Formula	Symmetry	Case	Theory	Remark	Result
ordered Sr1.5Ca1.5As4Rh4	R-3	-	ML-DFT-r2SCAN	-	small-sphere absorption in water over the 700–1350 nm range 6.8 μm²/μm³
S-Pb glass (19 at.% Pb, balance S)	-	-	ML-r²SCAN+rVV10	a learned potential made the glass	bond length (mean) 2.41 Å
antiperovskite Ni3CuN	-	-	ML-DFT-r2SCAN	-	atomic volume 10.2 A^3/atom
La-Mg-Sc compound LaMg2Sc	Pm-3m	-	ML-DFT-r2SCAN	-	imaginary dielectric function ε2 (interband only) at 1.25 eV 29
Sr5I2O12	Pnma	-	ML-r²SCAN+SOC	-	energy separation of the spin-split valence bands 0.0 meV
MnHfSi2O7	C2	-	ML-DFT-r2SCAN	-	estimated hydrostatic deformation potential of the lowest direct gap (dE/d ln V) 2.0 eV
lanthanum magnesium oxide glass (La0.81Mg0.19O1.405)	-	-	ML-r²SCAN+rVV10	a learned potential made the glass	bond length (mean) 2.39 Å
Ag2BiScSe4 (silver bismuth scandium selenide)	P2/m	-	ML-r²SCAN+SOC	-	conduction-band spin splitting 0 meV
CsK2Sc(PO4)2 (0001)	P-3m1	from the bulk band edges	ML-DFT-HSE06	-	conduction band minimum below the vacuum level 0.2 eV
CsKMnI4 (cesium potassium manganese iodide)	P2_1/m	-	ML-r²SCAN+rVV10 shifted to the HSE06 gap	-	direct absorption coefficient at 589 nm 0 per μm
C10H16IN3S3	P-1	-	ML-r²SCAN+rVV10 shifted to the HSE06 gap	-	photon energy hν at the 1 per micron onset of direct absorption 3.6 eV
BiCdSe2Cl	C2/m	-	ML-r²SCAN shifted to the HSE06 gap	-	photon energy hν at the 1 per micron onset of direct absorption 2.3 eV
Sr5Bi4As (strontium bismuth arsenide)	I4/mmm	-	ML-r²SCAN+rVV10	-	energy of the lowest plasmon mode 8 eV
La4AuI5 (lanthanum gold iodide)	C2/m	-	ML-r²SCAN+rVV10	-	DOS(EF) 0.43 per eV per atom
CaBO2(OH)	P21/c	-	ML-DFT-r2SCAN	-	r2SCAN-calculated gap in the absence of spin-orbit effects 5.7 eV
NdVO4 (neodymium orthovanadate)	I4_1/a	for T = 300 K	ML-DFT-r2SCAN	-	constant-volume heat capacity 2.4 MJ/(m³ K)